Calculated results with some random noise added

monoclinic HfZrO₄ (space group #7), defect pair of substitutional tungsten on the hafnium site and an oxygen monovacancy, ordered alloy structure; approximate hybrid DFT (HSE06); donor level (+1/0) above Ev 4.05 eV
sinoite (Si₂N₂O), defect pair of substitutional boron on the silicon site and a nitrogen-on-oxygen antisite defect; approximate hybrid DFT (HSE06); donor level (+1/0) above Ev 0.61 eV
ferroelectric orthorhombic HfO₂, defect pair of substitutional magnesium on the hafnium site and substitutional strontium on the hafnium site; approximate hybrid DFT (HSE06) (remark: the host may rearrange around Mg_Hf–Sr_Hf(-2)); transition level (-2/-4) above Ev 2.15 eV
hexagonal BN, defect pair of substitutional aluminum on the boron site and substitutional carbon on the boron site; approximate hybrid DFT (HSE06) (remark: some electrons of Al_B–C_B(-2) may be the host's own; the host may rearrange around Al_B–C_B(-2)); double acceptor level (-1/-2) above Ev 5.26 eV
4H-SiC, defect pair of substitutional arsenic on the silicon site and substitutional phosphorus on the carbon site; approximate hybrid DFT (HSE06) (remark: As_Si–P_C(+2) can rearrange into a lower defect; As_Si–P_C(0) can rearrange into a lower defect); transition level (+2/0) above Ev 2.74 eV
wurtzite ZnO (space group P63mc), Ag on Zn's site next to Mg on Zn's site; approximate hybrid DFT (HSE06); acceptor ionization energy (0/-1) 1.24 eV
θ-Al₂O₃ (space group #12), defect pair of substitutional nitrogen on the oxygen site and substitutional nitrogen on the oxygen site; approximate hybrid DFT (HSE06); transition level (+2/0) above Ev 1.68 eV
beta-Ga2O3 (space group C2/m), Ca on Ga's site; approximate hybrid DFT (HSE06); acceptor ionization energy (0/-1) 0.62 eV
MgO (space group Fm-3m), Ga on Mg's site next to Ti on Mg's site; approximate hybrid DFT (HSE06); transition level (+1/-1) above Ev 5.31 eV
2H-MoS₂, defect pair of substitutional fluorine on the sulfur site and substitutional oxygen on the sulfur site; approximate hybrid DFT (HSE06); donor level (+1/0) above Ev 0.59 eV
2H-WS2 (space group P63/mmc), vacancy of S next to interstitial H; approximate hybrid DFT (HSE06); donor level (+1/0) above Ev 0.58 eV
C (space group Fd-3m), P on C's site next to Si on C's site; approximate hybrid DFT (HSE06); transition level (+1/-1) above Ev 4.52 eV
monoclinic InGaZnO₄ (space group #10), defect pair of a gallium-on-zinc antisite defect and an indium monovacancy, ordered alloy structure; approximate hybrid DFT (HSE06) (remark: Ga_Zn–v_In(+2) can rearrange into a lower defect; the host may rearrange around Ga_Zn–v_In(+2); a lower state of Ga_Zn–v_In(+2) may be missing; the host may rearrange around Ga_Zn–v_In(+1); Ga_Zn–v_In can rearrange into a lower defect); double donor level (+2/+1) above Ev 0.23 eV
cubic Y2O3 (space group Ia-3), N on O's site next to a vacancy of Y; approximate hybrid DFT (HSE06); transition level (0/-3) above Ev 3.75 eV
zircon-type HfSiO₄, defect pair of substitutional aluminum on the silicon site and substitutional aluminum on the silicon site; approximate hybrid DFT (HSE06) (remark: the host may rearrange around Al_Si–Al_Si(+2); the host may rearrange around Al_Si–Al_Si(+1)); double donor level (+2/+1) above Ev 0.2 eV
tetragonal ZrSiO₄ (space group #141), defect pair of substitutional aluminum on the silicon site and an oxygen monovacancy; approximate hybrid DFT (HSE06); double acceptor level (-1/-2) above Ev 5.96 eV
cubic GaAs, defect pair of substitutional silicon on the arsenic site and an arsenic monovacancy; approximate hybrid DFT (HSE06); transition level (+2/0) above Ev 0.04 eV
monoclinic ZrO2 (space group P21/c), Al on Zr's site next to a vacancy of O; approximate hybrid DFT (HSE06); acceptor ionization energy (0/-1) 4.98 eV
hexagonal La₂O₃, substitutional yttrium on the lanthanum site; approximate hybrid DFT (HSE06); donor level (+1/0) above Ev 0.34 eV
cassiterite (SnO₂), defect pair of substitutional zinc on the tin site and an interstitial hydrogen atom; approximate hybrid DFT (HSE06); acceptor ionization energy (0/-1) 0.82 eV
wurtzite GaN (space group #186), defect pair of substitutional lithium on the gallium site and substitutional scandium on the gallium site; approximate hybrid DFT (HSE06); acceptor ionization energy (0/-1) 0.65 eV
w-AlN, substitutional zirconium on the aluminum site; approximate hybrid DFT (HSE06); donor level (+1/0) above Ev 5.17 eV
zinc-blende ZnS (space group F-43m), Al on Zn's site next to a vacancy of Zn; approximate hybrid DFT (HSE06) (remark: the host may rearrange around Al_Zn–v_Zn(+1)); transition level (+1/-1) above Ev 0.74 eV
low quartz (SiO₂), defect pair of substitutional carbon on the oxygen site and substitutional carbon on the silicon site; approximate hybrid DFT (HSE06); double donor level (+2/+1) above Ev 1.6 eV